Estimated by a model fitted to DFT

Pm-3m HoTl(111) on P63/mmc Mg(0001) by ML-r2SCAN+rVV10 => work of separation W_sep 1.5 J m⁻²
AgLaOS(001)/Cs₂Se₃(010) interface by ML-r2SCAN+rVV10 => work of separation W_sep 0.9 J m⁻²